Machine-learning estimates, not calculations

* orthorhombic Mo2C(101)/cubic Co2MnGa(111) stack: surrogate r2SCAN+rVV10 W_sep 4.83 J/m^2
* Fm-3m HoTe(100) on I4/mcm W5Si3(100): surrogate r2SCAN+rVV10 W_sep 1.9 J/m^2
* hexagonal ZrB2(10-11)/tetragonal HgCdTe2(001) [zincblende (100)] stack: surrogate r2SCAN+rVV10 (remark: this method failed a lab check: work of separation) W_sep 1.38 J/m^2
* Al3Sc(111)/LaScO3(001) interface: surrogate r2SCAN+rVV10 (remark: this method failed a lab check: a work of adhesion's change between two substrates) W_sep 1.37 J/m^2
* Co(0001)/Ta-terminated tungsten carbide-type TaN(0001) interface: surrogate r2SCAN+rVV10 (remark: this method has passed no lab check, and failed one on pairs that react) W_sep 5.85 J/m^2
* hexagonal MoC(10-11)/cubic NdSe(100) stack: surrogate r2SCAN+rVV10 W_sep 2.12 J/m^2
* cubic ScSb(100)/cubic Pd3Sn(111) stack: surrogate r2SCAN+rVV10 W_sep 1.8 J/m^2
* cubic YPd3(110)/tetragonal ZnGa2Te4(100) stack: surrogate r2SCAN+rVV10 (remark: this method failed a lab check: work of separation) W_sep 1.8 J/m^2
* tetragonal BaNb4O6(001)/cubic LaPd3(100) stack: surrogate r2SCAN+rVV10 W_sep 2.65 J/m^2
* orthorhombic LaRh(010)/tetragonal LaCuOSe(102) stack: surrogate r2SCAN+rVV10 (remark: this method failed a lab check: work of separation) W_sep 1.33 J/m^2
* R32 Ni3S2(10-11) on Pm-3n V3Sn(100): surrogate r2SCAN+rVV10 W_sep 2.95 J/m^2
* Pb(001)/V-terminated V3Si(111) interface: surrogate r2SCAN+rVV10 (remark: this method has passed no lab check, and failed one on pairs that react) W_sep 2.27 J/m^2
* cubic TmMg(110)/fcc Cu(110) stack: surrogate r2SCAN+rVV10 W_sep 3 J/m^2
* hexagonal BeO(10-10)/tetragonal SrWO4(101) stack: surrogate r2SCAN+rVV10 W_sep 0.64 J/m^2
* cubic LaP(100)/hexagonal Li3As(10-11) stack: surrogate r2SCAN+rVV10 W_sep 0.97 J/m^2
* P63/mcm Ti5Si3(0001) on Fd-3m C(111): surrogate r2SCAN+rVV10 (remark: this method failed a lab check: work of separation) W_sep 5.06 J/m^2
* hexagonal YB2(11-20)/face-centered cubic Pd(110) stack: surrogate r2SCAN+rVV10 W_sep 4.63 J/m^2
* cubic Li2AgSb(110)/cubic MgAl2O4(110) stack: surrogate r2SCAN+rVV10 W_sep 1.16 J/m^2
* cubic TaN(100)/tetragonal K2PdCl4(001) stack: surrogate r2SCAN+rVV10 (remark: this method failed a lab check: work of separation) W_sep 1.11 J/m^2
* orthorhombic Cr3C2(001)/stannite-type Cu2CdGeTe4(001) stack: surrogate r2SCAN+rVV10 (remark: this method failed a lab check: work of separation) W_sep 2.13 J/m^2
* Al3Sc(111) on CoSi2(111) (fluorite structure): surrogate r2SCAN+rVV10 (remark: this method has passed no lab check, and failed one on pairs that react) W_sep 2.7 J/m^2
* orthorhombic BaCu2S2(001)/rhombohedral RbTmO2(10-14) stack: surrogate r2SCAN+rVV10 W_sep 1.02 J/m^2
* RuAl(110)/Si-terminated RuSi(111) interface: surrogate r2SCAN+rVV10 (remark: this method has passed no lab check, and failed one on pairs that react) W_sep 3.92 J/m^2
* orthorhombic HfGeTe4(010)/rhombohedral NaInSe2(01-12) stack: surrogate r2SCAN+rVV10 W_sep 0.18 J/m^2
* orthorhombic Pd7Se4(010)/tetragonal NbAs(001) stack: surrogate r2SCAN+rVV10 W_sep 3.78 J/m^2
* face-centered cubic Rh(110)/cubic AlSb(110) stack: surrogate r2SCAN+rVV10 (remark: this method failed a lab check: work of separation) W_sep 3.09 J/m^2
* CuPd(110)/Li3PO4(010) interface: surrogate r2SCAN+rVV10 (remark: this method failed a lab check: a work of adhesion's change between two substrates) W_sep 0.8 J/m^2
* Cmcm ZrSi(010) on P-1 Nb2Se9(010): surrogate r2SCAN+rVV10 (remark: this method failed a lab check: work of separation) W_sep 1.19 J/m^2
* I41/amd YPO4(110) on I41/amd TbPO4(110): surrogate r2SCAN+rVV10 W_sep 1.29 J/m^2
* Al3Sc(111)/CaWO4(001) interface: surrogate r2SCAN+rVV10 (remark: this method failed a lab check: a work of adhesion's change between two substrates) W_sep 0.74 J/m^2
* Pm-3m Ni3Si(111) on Fm-3m BaF2(111): surrogate r2SCAN+rVV10 (remark: this method failed a lab check: work of separation) W_sep 0.63 J/m^2
* Pm-3m HoTl(111) on P-4m2 InGaSb2(100) [zincblende (110)]: surrogate r2SCAN+rVV10 (remark: this method failed a lab check: work of separation) W_sep 1.68 J/m^2